{"formula": "Ir2MgAl", "sg": "P4/mmm", "case": "(211) surface", "xc": "ML-DFT-r2SCAN", "E_vac − EF [eV]": 4.3}
{"formula": "Be2GeSiP4", "sg": "I-4", "case": "C on P's site", "xc": "ML-r2SCAN with HSE06 band edges", "remark": "further charges may be stable", "ε(0/-1) − Ev [eV]": 0.1}
{"formula": "CaV2F12", "sg": "P-4m2", "xc": "ML-DFT-HSE06", "estimated energy band gap [eV]": 4.9}
{"formula": "MoNi2(110)", "sg": "Immm", "xc": "ML-DFT-r2SCAN", "H adsorption energy (r2SCAN) [eV]": -0.8}
{"formula": "MgIn2VF6", "sg": "Fm-3m", "xc": "ML-r2SCAN+U", "G-modulus [GPa]": 31}
{"formula": "melt-quenched amorphous PZnAlOx (P:Zn:Al = 52:35:13)", "xc": "ML-r2SCAN+rVV10", "remark": "a learned potential made the glass", "mass density (ρ) [g/cm³]": 3.2}
{"formula": "Ba3Al2O6(010)", "sg": "C2/c", "case": "from the bulk band edges", "xc": "ML-DFT-HSE06", "IP [eV]": 4.2}
{"formula": "Cs2Mg2O3", "sg": "P-6", "xc": "ML-DFT-r2SCAN", "ion-clamped dielectric constant": 3.3}
{"formula": "Cd3In2Se6", "sg": "P3m1", "case": "Cd and In on each other's sites, charge: 0", "xc": "ML-DFT-r2SCAN", "formation energy of a pair of neighbouring anti-site defects [eV]": -0.1}
{"formula": "Co(0001) (P63/mmc) deposited on Sr2B2O5(001) (P21/c)", "xc": "ML-r2SCAN+rVV10 with HSE06 band edges", "remark": "this method failed a lab check", "n-type barrier height [eV]": 2.2}
{"formula": "P63/mcm Nb5N6(0001) on P63/mmc Hf3Al3C5(0001)", "xc": "ML-r2SCAN+rVV10", "remark": "this method failed a lab check", "interface separation energy [J m-2]": 2.7}
{"formula": "C10H9BrO5Pb", "sg": "P-1", "xc": "ML-r2SCAN+rVV10", "conduction-band effective mass [m0]": 4}